Estimates for ideal, clean interfaces

crystal  method  remark  result
cubic Cu3Au(111)/body-centered tetragonal protactinium(101) interface  ML-predicted r²SCAN+rVV10  -  work of separation per unit area 3.43 J m⁻²
monoclinic Nb6C5(11-1)/tetragonal copper dialuminide (101) interface  ML-predicted r²SCAN+rVV10  -  work of separation per unit area 3.15 J m⁻²
F-43m AlAs(111)A on Fm-3m CaF2(111)  ML-predicted r²SCAN+rVV10  -  work of separation per unit area 1.04 J m⁻²
hexagonal cobalt(0001)/orthorhombic AuSn4(001) interface  ML-predicted r²SCAN+rVV10  -  work of separation per unit area 2.53 J m⁻²
P-3m1 PtTe2(0001) on P-3m1 ZrTe2(0001)  ML-predicted r²SCAN+rVV10  -  work of separation per unit area 0.41 J m⁻²
barium(110)/carbon(111) (diamond structure)  ML-predicted r²SCAN+rVV10  this method failed its lab check  interface separation energy 1.22 J m⁻²
zinc(0001)/calcium oxide (001) (rock salt type)  ML-predicted r²SCAN+rVV10  this method failed a lab check: a work of adhesion's change between two substrates  interface separation energy 0.75 J m⁻²
hexagonal zinc(0001)/NaCl-type terbium nitride (100) interface  ML-predicted r²SCAN+rVV10  this method failed a lab check: work of separation  work of separation per unit area 1.13 J m⁻²